Output of a DFT surrogate (not calculations):

[ML-r2SCAN meta-GGA] ZrGa2/Si(110) stack: energy per unit interface area = 0.82 J m⁻²